Estimated by a model fitted to DFT

We ran ML-predicted r2SCAN+rVV10 on LaRu2(100) (Fd-3m)/Ir2Si(001) (Pnma) and found that its interfacial work of separation is 3.76 J/m^2. When InSe(0001) (P-6m2)/ZrCl2(0001) (R3m) is calculated with ML-predicted r2SCAN+rVV10, the interfacial work of separation is 0.23 J/m^2. When LaRu2(100) (Fd-3m)/KF(100) (Fm-3m) is calculated with ML-predicted r2SCAN+rVV10 (remark: this method failed a lab check: work of separation), the interfacial work of separation is 0.59 J/m^2. When Fm-3m Pt(110) on I4/mmm ZrAl3(101) is calculated with ML-predicted r2SCAN+rVV10, the interfacial work of separation is 5.71 J/m^2.